Machine-learning estimates, not calculations

4H-SiC, F occupying one Si site immediately neighbouring one Mg atom in place of a host Si atom
functional: estimated HSE06
remark: shallow levels aren't counted
thermodynamic charge transition level (+1/0) from the valence band: 1.04 eV

diamond-cubic Ge [Fd-3m], F_Ge-Te_Ge pair
functional: ML-predicted HSE06
binding energy for E_F pinned at the conduction band's bottom: 2.06 eV

bixbyite In2O3, complex of a C_In substitution and a vacancy on the oxygen site
functional: ML-predicted HSE06
complex binding energy with E_F at the conduction band's bottom: 1.24 eV

fluorite CaF2, N on F's site next to Ta on Ca's site
functional: ML-estimated HSE06
binding energy for N_F(-1) + Ta_Ca(+2) → N_F–Ta_Ca(+1): 3.89 eV

monoclinic HfO2 [P21/c], nearest-neighbour configuration of Ba substituting for Hf and the Be_i defect
functional: ML-predicted HSE06
remark: shallow levels aren't counted
transition level above valence band (+2/0): 1.07 eV

cubic Y2O3 [Ia-3], F at an interstitial site immediately neighbouring substitutional Ca on the Y site
functional: estimated HSE06
binding energy for E_F pinned at mid-gap: -0.12 eV

Hf0.5Zr0.5O2 in hafnia's polar orthorhombic form, with Hf and Zr in alternate (001) planes, Ba_Zr-N_O complex
functional: ML-predicted HSE06
energy lowering upon pairing, Ba_Zr(0) + N_O(+3) → Ba_Zr–N_O(+3): 2.5 eV

zinc-blende GaSb [F-43m], substitutional Fe on the Ga site and the N_i defect side by side
functional: estimated HSE06
binding energy (attraction positive) for Fe_Ga(-1) + N_i(-1) → Fe_Ga–N_i(-2): -0.08 eV

alpha-quartz SiO2 [P3221], complex of a Te_O substitution and an extra, interstitial iron atom
functional: estimated HSE06
remark: shallow levels aren't counted
transition level above valence band (+2/+1): 1.76 eV

zinc-blende GaAs, Ag_Ga-Ba_Ga complex
functional: surrogate HSE06
remark: shallow levels aren't counted
-1/-2 level relative to the VBM: 0.71 eV

α-Al2O3 [R-3c], C_Al substitution next to a F atom at an interstitial site
functional: surrogate HSE06
remark: shallow levels aren't counted
energy of the +1/0 transition above the valence band top: 1.3 eV

β-Ga2O3 [C2/m], Sn on Ga's site next to interstitial Li
functional: estimated HSE06
remark: shallow levels aren't counted
transition level for +2/0 relative to the VBM: 4.13 eV

zinc-blende ZnSe, Co(i) with charge -1
functional: surrogate r2SCAN
energy barrier for diffusion (excluding formation): 0.63 eV

CuAu-I ordered InGaAs2 [P-4m2], nearest-neighbour pair of one Ca atom in place of a host In atom and a single Li atom replacing In, an ordered alloy
functional: ML-predicted HSE06
fixed-charge binding energy for Ca_In(-1) + Li_In(-2) → Ca_In–Li_In(-3): -0.58 eV

bromellite (BeO), Mg in place of one Be atom beside Cl replacing an O atom
functional: surrogate HSE06
energy released by the reaction Cl_O(-1) + Mg_Be(0) → Cl_O–Mg_Be(-1): 1.79 eV

silicon, Se at a Si site paired with a H interstitial
functional: ML-predicted HSE06
remark: shallow levels aren't counted
thermodynamic +1/0 level above the valence band: 1.04 eV

cassiterite (SnO2), Ba_Sn-Mg_Sn pair
functional: surrogate HSE06
E_B (neutral): 2.28 eV

zinc-blende InP, nearest-neighbor pair of a Cr_i interstitial and a cobalt atom at an interstitial site
functional: ML-estimated HSE06
binding energy (attraction positive) for Co_i(+1) + Cr_i(0) → Co_i–Cr_i(+1): 0.4 eV

Si3N4 [P63/m], Ti migration by the interstitial mechanism, β-phase, charge +1
functional: surrogate r2SCAN
rate-limiting migration barrier: 0.86 eV

rutile TiO2, As substituting for Ti and Ga on the Ti sublattice side by side
functional: surrogate HSE06
remark: shallow levels aren't counted
transition level above valence band (+1/0): 0.3 eV

hafnon, HfSiO4, In at a Si site beside B substituting for Hf
functional: ML-predicted HSE06
defect-pair binding energy for B_Hf(-1) + In_Si(-1) → B_Hf–In_Si(-2): 0.6 eV

C, O on interstitial sites in charge state 0, diamond-cubic
functional: ML-estimated r2SCAN
rate-limiting migration barrier: 3.35 eV

bulk hexagonal BN, N_B substitutional defect paired with P occupying one N site at nearest-neighbour distance
functional: estimated HSE06
fixed-charge binding energy for N_B(0) + P_N(0) → N_B–P_N(0): 2.86 eV

α-SnO [P4/nmm], complex of beryllium in place of one tin atom and fluorine replacing an oxygen atom
functional: ML-estimated HSE06
reaction energy gain for Be_Sn(-2) + F_O(+1) → Be_Sn–F_O(-1): 0.73 eV